gamma-lithium tetrathiophosphate, (0 1 0) surface plane by ML-r²SCAN => ionisation energy 6.22 eV
vanadium trifluoride oxide in Imm2, (0 0 1) surface plane by ML-r²SCAN+rVV10 => ionisation energy 10.16 eV
Bi2HgSe4 in Fd-3m, (210) surface by ML-r²SCAN => ionisation energy 5.20 eV
barium rhodium fluoride BaRhF<sub>5</sub> in Cmce, (3 1 1) surface plane by ML-r²SCAN => ionisation energy 5.97 eV
Zn3(AsO4)2 in P21/c, (110) surface by ML-r²SCAN => ionisation energy 7.86 eV
MgSb<sub>2</sub>S<sub>4</sub> in Pbam, (1 1 0) surface plane by ML-r²SCAN+rVV10 => ionisation energy 5.57 eV
potassium lanthanum titanium oxide K<sub>2</sub>La<sub>2</sub>Ti<sub>3</sub>O<sub>10</sub> in I4/mmm, (0 0 1) surface plane by ML-r²SCAN => ionisation energy 4.12 eV
Ba<sub>5</sub>Re<sub>3</sub>O<sub>15</sub>(NO<sub>3</sub>) in P6<sub>3</sub>cm, (11-20) surface plane by ML-r²SCAN => ionisation energy 5.29 eV
NiTiO3 in Pnma, (001) surface by ML-r²SCAN+U => ionisation energy 6.52 eV
ordered ZnTe<sub>0.25</sub>S<sub>0.75</sub> in R3m, (11-20) surface plane by ML-r²SCAN+rVV10 => ionisation energy 5.46 eV
magnesium bismuth telluride MgBi<sub>2</sub>Te<sub>4</sub> in R-3m, (0001) surface plane by ML-r²SCAN => ionisation energy 5.50 eV
Eu<sub>2</sub>TeBr<sub>2</sub> in R-3m, (0001) surface plane by ML-r²SCAN => ionisation energy 4.27 eV
thulium silver molybdenum oxide TmAgMo<sub>2</sub>O<sub>8</sub> in P2/c, (2 1 1) surface plane by ML-r²SCAN (remark: 4f levels left out) => ionisation energy 6.81 eV
calcium yttrium thorium telluride CaY<sub>2</sub>ThTe<sub>6</sub> in P-31m, (10-12) surface plane by ML-r²SCAN+rVV10 => ionisation energy 5.43 eV
MgGeO3 in R-3, (01-12) surface by ML-r²SCAN => ionisation energy 6.67 eV
P3Rh3Se4S8 in Amm2, (111) surface by ML-r²SCAN => ionisation energy 5.69 eV